Estimates, from a fitted model

compound | ML-estimated χ [electron volts]
Al2Cl11PdRb3: 4.1
GeH5I3N2C: 3.9
InSb0.95P0.05: 4.5
Rb0.85Cs0.15F: -0.67
antimony pentafluoride (SbF5) (P63/mmc): 5.2
CrBr2.92Cl0.08: 4.8
SiZnSb2: 4.0
TlBi0.36Sb0.64Te2 (R-3m): 4.1
Tl3IrBr6: 4.1
rubidium lead trichloride (RbPbCl3): 2.7
FeSnH5N2O3: 3.1
BeSiAs2: 4.1
Zr0.05Hf0.95Se2: 4.9
BaS0.95O0.05: 1.7
Zn1.41Sn0.59N2: 4.3
Cs6Zn3GaSb5: 1.7
BaTb15Ag3SeS24: 3.5
Tl2CdTe4: 4.7
CuBiTe2: 4.2
GeH6CNF3 (Pc): 2.1
Ba3La4Cu6Sn3Se18: 3.6
C2H8SeBr2N4O2: 2.9
K0.9Na0.1Cl (Fm-3m): 0.54
strontium nitride (Sr3N2) (Ia-3): 1.6